formula	symmetry	method	remark	result
junction between In0.5Al0.0625Ga0.4375As and In0.25Al0.75As0.3125Sb0.6875 on a (001) GaSb substrate	-	ML-HSE06 + spin-orbit coupling	this method failed a lab check	electron barrier from the first layer into the second 1.2 eV
RbK3Cu12Se8	P-3m1	ML-r2SCAN+rVV10	-	formation energy -0.5 eV per atom
Y2Pd3AuSi4	P-4m2	ML-r2SCAN meta-GGA	-	plasma frequency 5.2 eV
triclinic ordered K2.25Na0.75EuGe3H2O10	P-1	ML-r2SCAN meta-GGA	-	hole mass 27 m_e